These calculated values have been blurred a little, so none is exact

hafnon (hafnium(IV) silicate), complex formed by an O monovacancy and a H interstitial ($\mathrm{V_{O}}$–$\mathrm{H_{i}}$); approximate HSE; E$_{bind}$ (energy cost of separating the pair) for ($\mathrm{V_{O}}$-$\mathrm{H_{i}}$)$^{-1}$ from $\mathrm{V_{O}}^{0}$ + $\mathrm{H_{i}}^{-1}$ 0.53 eV
β-trisilicon tetranitride (P6$_{3}$/m, hexagonal), complex formed by a H interstitial and an O interstitial ($\mathrm{H_{i}}$–$\mathrm{O_{i}}$); approximate HSE; E$_{bind}$ (energy cost of separating the pair) for ($\mathrm{H_{i}}$-$\mathrm{O_{i}}$)$^{+1}$ from $\mathrm{H_{i}}^{+1}$ + $\mathrm{O_{i}}^{0}$ 0.47 eV
wurtzite AlN (P63mc), Ge on Al's site next to Hf on Al's site; approximate HSE; E$_{bind}$ (energy cost of separating the pair) for ($\mathrm{Ge_{Al}}$-$\mathrm{Hf_{Al}}$)$^{-1}$ from $\mathrm{Ge_{Al}}^{-1}$ + $\mathrm{Hf_{Al}}^{0}$ 1.06 eV
gallium mononitride, complex formed by Ga-site Si and a F interstitial ($\mathrm{Si_{Ga}}$–$\mathrm{F_{i}}$); approximate HSE (remark: Si_Ga–F_i(+2) can rearrange into a lower defect); transition level ε(+2/0) measured from the VBM 0.38 eV
θ-aluminium oxide (C2/m, monoclinic), vacancy-assisted diffusion of substitutional Cl on O sites, 1+ charge state; approximate r²SCAN (remark: At the highest saddle the closed shell isn't the lowest electronic state); migration energy barrier along the [0 1 0] direction 4.22 eV
wurtzite ZnO (P63mc), Cu on Zn's site next to a vacancy of O; approximate HSE; E$_{bind}$ (energy cost of separating the pair) for neutral defects 0.08 eV
4H-carborundum, complex formed by Si-site Mg and C-site N ($\mathrm{Mg_{Si}}$–$\mathrm{N_{C}}$); approximate HSE; E$_{bind}$ (energy cost of separating the pair) for ($\mathrm{Mg_{Si}}$-$\mathrm{N_{C}}$)$^{0}$ from $\mathrm{Mg_{Si}}^{-1}$ + $\mathrm{N_{C}}^{+1}$ 1.66 eV
monoclinic ZrO2 (P21/c), C on O's site next to Cl on O's site; approximate HSE (remark: a level of C_O–Cl_O may be missing); E$_{bind}$ (energy cost of separating the pair) for ($\mathrm{C_{O}}$-$\mathrm{Cl_{O}}$)$^{+4}$ from $\mathrm{C_{O}}^{+3}$ + $\mathrm{Cl_{O}}^{+1}$ -0.39 eV
quartz (silicon(IV) oxide) (P3$_{2}$21, trigonal), complex formed by Si-site Al and Si-site B ($\mathrm{Al_{Si}}$–$\mathrm{B_{Si}}$); approximate HSE; transition level ε(−1/−2) measured from the VBM 3.68 eV
elemental silicon, vacancy-assisted diffusion of substitutional N on Si sites, neutral charge state, unpaired electrons: 1; approximate r²SCAN (remark: The program warned of excitonic_instability at the lowest form or on the highest hop, so an electronic state may not be the lowest); migration energy (E$_{m}$) for three-dimensional transport 3.26 eV
hafnium dioxide (Pca2$_{1}$, orthorhombic), complex formed by an O monovacancy and a H interstitial ($\mathrm{V_{O}}$–$\mathrm{H_{i}}$); approximate HSE (remark: the atom fills the vacancy); transition level ε(+3/+1) measured from the VBM 2.59 eV
2H-tungsten(IV) selenide, complex formed by Se-site Cl and W-site Ta ($\mathrm{Cl_{Se}}$–$\mathrm{Ta_{W}}$); approximate HSE; E$_{bind}$ (energy cost of separating the pair) for ($\mathrm{Cl_{Se}}$-$\mathrm{Ta_{W}}$)$^{0}$ from $\mathrm{Cl_{Se}}^{+1}$ + $\mathrm{Ta_{W}}^{-1}$ 0.54 eV
zinc-blende GaAs (F-43m), N on As's site next to Zn on Ga's site; approximate HSE; E$_{bind}$ (energy cost of separating the pair) for ($\mathrm{N_{As}}$-$\mathrm{Zn_{Ga}}$)$^{-1}$ from $\mathrm{N_{As}}^{0}$ + $\mathrm{Zn_{Ga}}^{-1}$ 0.19 eV
Cu2O (Pn-3m), Pt migration by the interstitial mechanism, cuprite, charge 0; approximate r²SCAN (remark: The lowest form's or the saddle's largest moves, in the smaller cell and then in HSE06, add up to over 0.8 Å, so HSE06's value is less sure); migration energy (E$_{m}$) for three-dimensional transport 0.59 eV
germanium, $\mathrm{Sb_{i}}$ diffusion, 1+ charge state; approximate r²SCAN; migration energy (E$_{m}$) for three-dimensional transport 0.74 eV
C (Fd-3m), Sn migration by the interstitial mechanism, diamond-cubic, charge +2; approximate HSE (remark: r2SCAN's barrier changed by -0.55 eV from the smaller supercell to the larger, so it may not be converged in the cell's size; In r2SCAN a form with the displaced host atom further from the guest, or the host further rearranged, lies up to 0.5 eV below the lowest compact form); migration energy (E$_{m}$) for three-dimensional transport 4.42 eV
cubic scandium(III) oxide (Ia$\bar{3}$, cubic), complex formed by O-site F and O-site F ($\mathrm{F_{O}}$–$\mathrm{F_{O}}$); approximate HSE; transition level ε(−1/−2) measured from the VBM 5.8 eV
sphalerite (zinc(II) sulfide), complex formed by a H interstitial and a H interstitial ($\mathrm{H_{i}}$–$\mathrm{H_{i}}$); approximate HSE; E$_{bind}$ (energy cost of separating the pair) for ($\mathrm{H_{i}}$-$\mathrm{H_{i}}$)$^{0}$ from $\mathrm{H_{i}}^{-1}$ + $\mathrm{H_{i}}^{+1}$ 2.82 eV
cubic indium sesquioxide, complex formed by In-site Al and In-site Si ($\mathrm{Al_{In}}$–$\mathrm{Si_{In}}$); approximate HSE; E$_{bind}$ (energy cost of separating the pair) for neutral defects 0.15 eV
beta-gallia (C2/m, monoclinic), complex formed by O-site C and Ga-site Ge ($\mathrm{C_{O}}$–$\mathrm{Ge_{Ga}}$); approximate HSE (remark: the host may rearrange around C_O–Ge_Ga(+7); C_O–Ge_Ga(+7) may not be converged; C_O(+5) may not be converged); E$_{bind}$ (energy cost of separating the pair) for ($\mathrm{C_{O}}$-$\mathrm{Ge_{Ga}}$)$^{+7}$ from $\mathrm{C_{O}}^{+5}$ + $\mathrm{Ge_{Ga}}^{+1}$ + h⁺ -0.49 eV
hexagonal boron nitride, complex formed by B-site Be and B-site Be ($\mathrm{Be_{B}}$–$\mathrm{Be_{B}}$); approximate HSE; E$_{bind}$ (energy cost of separating the pair) for neutral defects 0.75 eV